Predictions of a model fitted to DFT

[ML-r²SCAN] titanium vanadium carbide Ti2V2C3 (#12), (110) surface: surface energy = 2.89 J m⁻²